a-Zr0.58Al0.33Nb0.09O1.88 was studied in ML-r2SCAN+rVV10 (remark: a learned potential made the glass), where its elastic modulus equals 139 GPa.
Al0.75Ga0.25As0.5625Sb0.4375/In0.125Al0.625Ga0.25As0.625Sb0.375 on GaSb(001) was studied in ML-HSE06+SOC (remark: this method failed a lab check), where its band offset CBM(In0.125Al0.625Ga0.25As0.625Sb0.375) − CBM(Al0.75Ga0.25As0.5625Sb0.4375) equals -0.1 eV.
the In0.25Al0.1875Ga0.5625As–InAlAs (37.5% In) heterointerface, pseudomorphic on InP(001) was studied in ML-HSE06+SOC (remark: this method failed a lab check), where its band offset CBM(In0.375Al0.625As) − CBM(In0.25Al0.1875Ga0.5625As) equals 0.4 eV.
Within ML-r2SCAN, quasi-harmonic to first order, ZrFeGa intermetallic (Pnma) is found to have an average linear CTE at 300 K (r2SCAN) of 10 ppm/°C.
Within ML-r²SCAN, the point defect Vac_N (q = 0) in BBeNZr2 (R-3m) (μ_N at the N-rich limit) is found to have a formation energy E_f of 4.5 eV.
The point defect Vac_Si in Bi2O24Si6Sn3Sr2 (P-6c2) was studied in ML-r2SCAN with HSE06 band edges (remark: further charges may be stable), where its (+/0) charge transition level above the VBM equals 0.9 eV.
The point defect Li_Sr in barium strontium lithium arsenide (Ba3Sr7LiAs13) (P6_3mc) (at the allowed chemical potentials that minimize its formation energy) was studied in ML-r2SCAN+rVV10 with HSE06 band edges (remark: further charges may be stable), where its defect formation energy at mid-gap equals 1.0 eV.
a-P0.6Si0.4O2.3 was studied in ML-r²SCAN (remark: a learned potential made the glass), where its static dielectric constant ε0 equals 4.5.
AlGaSb2(001) covered by TaPt3 was studied in ML-r2SCAN with HSE06 band edges (remark: this method failed a lab check), where its Schottky barrier height for electrons equals 0.5 eV.
Within ML-r2SCAN+rVV10, C24H30Hf6O6S2 (P-1) is found to have a conduction-band effective mass of 8 m₀.
Mg2Sb2Te5 (011) (P2_12_12_1) was studied in ML-r²SCAN, where its ionization potential (IP) equals 5.3 eV.
the Ba0.5Pb0.5Hf0.75Ge0.25O3–KTaO3 heterointerface, pseudomorphic on LaScO3(001) was studied in an ML model of a dielectric-dependent hybrid+SOC (remark: this method failed a lab check), where its band offset CBM(KTaO3) − CBM(Ba0.5Pb0.5Hf0.75Ge0.25O3) equals -1.2 eV.